crystal, method, unrelaxed W_sep [J m⁻²]
1L-PdSe2/In (001), ML-r2SCAN+rVV10, 0.68
1L-ZrS2/Re (10-10), ML-r2SCAN+rVV10, 2.69
monolayer TiS3 on ZrN(100), ML-r2SCAN+rVV10, 2.78
monolayer SnS2 on Os(10-10), ML-r2SCAN+rVV10, 6.84
monolayer SnO on Ir(111), ML-r2SCAN+rVV10, 2.23
1L-ZrSe2/Bi (0001), ML-r2SCAN+rVV10, 0.33
1L-SnSe2/Pd (110), ML-r2SCAN+rVV10, 2.33
1L-ZrNCl/1T-TaS2, ML-r2SCAN+rVV10, 0.24
1L-GaSe/Ga (010), ML-r2SCAN+rVV10, 0.27
1L-PtTe2/VS2, ML-r2SCAN+rVV10, 0.34
monolayer GaTe on VSe2, ML-r2SCAN+rVV10, 0.26
1L-PtSe2/Re (10-10), ML-r2SCAN+rVV10, 3.55
1L-WSi2N4/Ru (0001), ML-r2SCAN+rVV10, 0.50
1L-ZrS2/TiN (100), ML-r2SCAN+rVV10, 1.13
monolayer PtSe2 on Ag(110), ML-r2SCAN+rVV10, 0.93
monolayer WSi2N4 on Zr(0001), ML-r2SCAN+rVV10, 0.79
monolayer ZrNCl on ZrSiS, ML-r2SCAN+rVV10, 0.24
1L-phosphorene/Cu (111), ML-r2SCAN+rVV10, 1.49
1L-SnS2/Co (0001), ML-r2SCAN+rVV10, 3.56
1L-GaS/TaSe2, ML-r2SCAN+rVV10, 0.25
1L-PtS2/Hf (0001), ML-r2SCAN+rVV10, 4.92
1L-HfSe2/Al (100), ML-r2SCAN+rVV10, 0.38
1L-SnS/ZrC (100), ML-r2SCAN+rVV10, 0.91
monolayer α-In2Se3 (tetrahedral In down) on Pd(110), ML-r2SCAN+rVV10, 1.66